Surrogate-model predictions

Formula	Method	Remark	Work of separation [J/m²]
Pm-3m NdCd(110)/I4/mmm HfH2(112) junction	estimated r²SCAN+rVV10	-	2.1
P63/mmc Sr(10-11)/Fm-3m Co(110) junction	estimated r²SCAN+rVV10	-	2.1
Cmcm HfSi2(010)/Fm-3m K2S(111) junction	estimated r²SCAN+rVV10	this method failed a lab check: work of separation	0.3
Fd-3m LaRu2(111) on Fd-3m SrPd2(111)	estimated r²SCAN+rVV10	-	2.7
Pm-3m ScPd3(100)/R32 Ni3S2(10-11) junction	estimated r²SCAN+rVV10	-	2.7
Ni(001)/Ta2C(01−12)	estimated r²SCAN+rVV10	this method has passed no lab check, and failed one on pairs that react	4.4
Pbca ZnSb(100)/Fm-3m LiF(100) junction	estimated r²SCAN+rVV10	-	0.1
P2/c MgWO4(010) on I4/mcm TlInSe2(110)	estimated r²SCAN+rVV10	-	0.3
Ga(010)/YPO4(100)	estimated r²SCAN+rVV10	this method failed a lab check: a work of adhesion's change between two substrates	0.4
R-3m KYS2(10-14)/F-43m TiNiSn(100) junction	estimated r²SCAN+rVV10	-	1.4
P6/mmm LaZn5(10-10) on I4/m Nb5Se4(100)	estimated r²SCAN+rVV10	-	1.1
F-43m CuCl(110)/F-43m ZrCoBi(110) junction	estimated r²SCAN+rVV10	-	1.3
C2/m NbAs2(20-1)/I4/mmm Bi2O2Te(112) junction	estimated r²SCAN+rVV10	this method failed a lab check: work of separation	0.8
I4/mmm Y2BiO2(101)/P4/nmm HfSiS(001) junction	estimated r²SCAN+rVV10	-	0.7
Fm-3m Rh(111) on Fm-3m LaS(100)	estimated r²SCAN+rVV10	-	2.7
TiAl(101)/Si-terminated Mo3Si(110)	estimated r²SCAN+rVV10	this method has passed no lab check, and failed one on pairs that react	3.6